Surrogate-model predictions

formula & space group & system & method & result \\
\hline
HfO2 & Pca21 & scandium on the hafnium site next to tungsten substituting for hafnium & ML-HSE06 & charge-conserving binding energy for Sc_Hf(-1) + W_Hf(-4) → Sc_Hf–W_Hf(-5) -0.41 eV \\
cubic Y2O3 & Ia-3 & Ni_i interstitial beside substitutional As on the O sublattice & ML-HSE06 & E_B (neutral) 1.44 eV \\
zinc-blende GaSb & - & germanium atom occupying a gallium site next to a hydrogen interstitial & ML-estimated HSE06 & charge-neutral pair binding energy 1.15 eV \\
zinc-blende BAs & - & 1NN complex of Mn at an interstitial site with substitutional S on the As site & ML-HSE06 & binding energy of the neutral pair 0.93 eV \\